Machine-learning estimates, not calculations

We ran ML-r2SCAN on gallium diffusing interstitially in bulk 2H-tungsten disulfide (q=-1) and found that its migration barrier is 1.25 eV.

When substitutional palladium complexed with the silicon self-interstitial in diamond cubic silicon [No. 227] is calculated with surrogate HSE06 (remark: shallow levels aren't counted), the trap level E_t − E_v (1+/0) is 0.49 eV.

We ran ML-estimated HSE06 on vacancy-assisted diffusion of substitutional rhenium on hafnium sites in monoclinic hafnium oxide (q=-1) and found that its migration barrier is 3.5 eV.

When interstitial Fe next to interstitial H in anatase TiO2 [I41/amd] is calculated with estimated HSE06 (remark: shallow levels aren't counted), the trap level E_t − E_v (4+/3+) is 1.49 eV.

We ran estimated HSE06 on a bromine substitutional on nitrogen complexed with a sodium substitutional on silicon in β-silicon nitride [No. 176] and found that its complex binding energy (neutral defects, positive if bound) is 7.27 eV.

When a rhenium substitutional on silicon complexed with the oxygen self-interstitial in quartz (silica) [No. 154] is calculated with ML-estimated HSE06 (remark: shallow levels aren't counted), the trap level E_t − E_v (1+/0) is 3.34 eV.

We ran ML-predicted HSE06 on a selenium substitutional on phosphorus complexed with the chlorine interstitial in cubic indium phosphide [No. 216] (remark: shallow levels aren't counted) and found that its trap level E_t − E_v (2+/0) is 0.47 eV.

When an aluminum substitutional on silicon complexed with an yttrium substitutional on zirconium in zirconium silicate [No. 141] is calculated with ML-estimated HSE06, the complex binding energy (Al_Si^1- + Y_Zr^1- -> (Al_Si–Y_Zr)^2-, positive if bound) is -0.38 eV.

We ran surrogate HSE06 on a molybdenum substitutional on tin complexed with the potassium interstitial in rutile tin dioxide and found that its complex binding energy (Mo_Sn^1+ + K_i^1+ -> (Mo_Sn–K_i)^2+, positive if bound) is -0.27 eV.

When a germanium substitutional on molybdenum complexed with a selenium substitutional on sulfur in molybdenite (molybdenum disulfide) [No. 194] is calculated with ML-HSE06 (remark: shallow levels aren't counted), the trap level E_t − E_v (0/1−) is 0.26 eV.

When an arsenic substitutional on silicon complexed with a copper substitutional on silicon in zinc blende Si0.5Ge0.5 [No. 216] (ordered mixed crystal) is calculated with estimated HSE06, the complex binding energy (neutral defects, positive if bound) is 1.25 eV.

When a fluorine substitutional on phosphorus complexed with the sodium interstitial in zinc blende gallium phosphide is calculated with ML-HSE06, the complex binding energy (F_P^0 + Na_i^1+ -> (F_P–Na_i)^1+, positive if bound) is 0.58 eV.